Machine-learning estimates, not calculations

diamond-cubic carbon, vacancy-assisted diffusion of substitutional iodine on carbon sites, neutral; ML-predicted DFT-r2SCAN; migration barrier: 9.94 eV
Si [Fd-3m], Ru migration by the interstitial mechanism, diamond-cubic, charge +1; ML-DFT-r2SCAN; migration barrier: 0.86 eV